{"compound": "amorphous As43Ge15Se42", "method": "ML-r²SCAN", "remark": "a learned potential made the glass", "DC dielectric constant": 11}
{"compound": "crystalline MoAu/amorphous Al2O3 interface", "method": "ML-r²SCAN", "remark": "a learned potential made the glass", "unrelaxed W_ad [J m-2]": 1.5}
{"compound": "Ti10CrIn7Co2Ni14", "space_group": "Pmm2", "method": "ML-r²SCAN", "bulk resistivity at room temperature [μΩ cm]": 93}
{"compound": "Fm-3m Cu(100) on I4/mcm SrS2(001)", "method": "ML-r2SCAN+rVV10", "remark": "this method failed a lab check", "separation work [J m-2]": 2.1}
{"compound": "BaIr2Ga9", "space_group": "Immm", "method": "ML-r²SCAN", "Drude plasma frequency [eV]": 3.5}
{"compound": "Im-3m Nb(110) on R3m BaTiO3(11-20), fit 2", "method": "ML-r2SCAN+rVV10", "remark": "this method failed a lab check", "separation work [J m-2]": 2.1}
{"compound": "In0.25Ga0.75As0.1875Sb0.8125/InP on InP(110)", "method": "ML-HSE06 with spin–orbit coupling", "remark": "this method failed a lab check", "hole barrier from In0.25Ga0.75As0.1875Sb0.8125 into InP [eV]": 1.3}
{"compound": "Ru(10-10)/AlAs(110)", "method": "ML-r2SCAN+rVV10 with HSE06 band edges", "remark": "this method failed a lab check", "n-type barrier height [eV]": 0.8}
{"compound": "Lu2Ti4O11", "space_group": "C2/c", "system": "Cr(Ti), in the growth that favours it most", "method": "ML-r2SCAN with HSE06 band edges", "remark": "further charges may be stable", "midgap formation energy [eV]": 0.3}
{"compound": "cubic NbN(100)/Ba2ZnO3(010)", "method": "ML-r2SCAN+rVV10 with HSE06 band edges", "remark": "this method failed a lab check", "n-type barrier height [eV]": 2.7}
{"compound": "amorphous aluminum-arsenic-tellurium (18 at.% Al, 39 at.% As and 43 at.% Te)", "method": "ML-r2SCAN+rVV10", "remark": "a learned potential made the glass", "formation energy per atom (E_form) [eV/atom]": -0.1}
{"compound": "β-(Al0.75In0.25)2O3/β-AlIn0.25Ga0.75O3 on β-Al0.5Ga1.5O3(001)", "method": "an ML model of a dielectric-dependent hybrid with spin–orbit coupling", "remark": "this method failed a lab check", "electron barrier from β-Al1.5In0.5O3 into β-AlIn0.25Ga0.75O3 [eV]": -0.3}
{"compound": "Ba2Sr2Te3W3O16", "space_group": "P-62m", "method": "ML-r2SCAN+U", "electronic part of the relative permittivity (ε_el)": 4.3}
{"compound": "(110)-oriented ordered ZnSe0.5Te0.5 surface", "space_group": "I-42d", "method": "ML-r²SCAN", "E_surf [J m-2]": 0.4}
{"compound": "PtGe2/4H-SiC(0001)", "method": "ML-r²SCAN", "γ_int [J m-2]": 1.3}
{"compound": "3C-metallic silver", "system": "Al in dilute solid solution", "method": "ML-r²SCAN", "dissolution energy from the elemental solute [eV]": -0.2}
{"compound": "ordered PtIn0.5Al0.5", "space_group": "Pmmm", "method": "ML-r²SCAN", "remark": "without LO-TO splitting", "top zone-centre optical mode [cm-1]": 313}
{"compound": "CsF(100) grown on CoCr2O4(110)", "method": "ML-r2SCAN+rVV10 with HSE06 band edges", "hole barrier from CsF into CoCr2O4 [eV]": -2.5}
{"compound": "amorphous Sc55Ta21Si18Ti6 oxide", "method": "an ML model of a learned potential", "mass density ρ_m [g/cm³]": 4.5}
{"compound": "K2Al2Te3Se", "space_group": "C2", "system": "N(Te)", "method": "ML-HSE06", "remark": "further charges may be stable", "charge-state transition level (0/1-) referenced to the VBM [eV]": 0.7}
{"compound": "amorphous Zr-doped Ga2O3 (5 cation % Zr)", "method": "ML-r2SCAN with HSE06's shift", "remark": "a learned potential made the glass; this method failed a lab check", "predicted Tauc bandgap E_g [eV]": 3.5}
{"compound": "Rh3P", "space_group": "Pm-3m", "method": "ML-r²SCAN", "bulk modulus B [GPa]": 266}
{"compound": "LaYO3 (lanthanum yttriate)", "space_group": "C2", "method": "ML-GGA-PBEsol", "remark": "without LO-TO splitting", "top zone-centre optical mode [cm-1]": 544}
{"compound": "LaP (lanthanum monophosphide)", "space_group": "F-43m", "system": "P(i), in the growth that favours it most", "method": "ML-r2SCAN+rVV10 with HSE06 band edges", "remark": "further charges may be stable", "midgap formation energy [eV]": 1.6}
{"compound": "(010)-oriented La3CoO6 surface", "space_group": "Cmc21", "method": "ML-r²SCAN", "IP [eV]": 4.4}
{"compound": "NbP(101)/AgAlS2(110)", "method": "ML-r2SCAN+rVV10 with HSE06 band edges", "remark": "this method failed a lab check", "n-type barrier height [eV]": 1.2}
{"compound": "Sc2ZnSi2", "space_group": "P4/mbm", "system": "Sc and Si on each other's sites, charge: 0", "method": "ML-r²SCAN", "E_f (close antisite pair) [eV]": 3.9}
{"compound": "NaLiThS3", "space_group": "P21/m", "method": "ML-r²SCAN", "directionally averaged lattice thermal conductivity κ_l at 300 K for a monoisotopic composition (Peierls–Boltzmann equation, r2SCAN) [W/mK]": 1.6}
{"compound": "Pm-3m FeNi3(100) on Fm-3m BaO(100)", "method": "ML-r2SCAN+rVV10 with HSE06 band edges", "remark": "this method failed a lab check", "n-type barrier height [eV]": 0.5}
{"compound": "Ba2BiLa11O20", "space_group": "Cm", "method": "ML-r²SCAN", "electron effective mass [m0]": 2.2}
{"compound": "α-In2Se3 monolayer (octahedral In down) on a RuO2(110) electrode", "method": "ML-r2SCAN+rVV10 with HSE06 band edges", "remark": "this method failed a lab check", "n-type barrier height [eV]": 0.1}
{"compound": "KRbZr4Se6", "space_group": "P-1", "method": "ML-HSE06", "predicted bandgap [eV]": 0.0}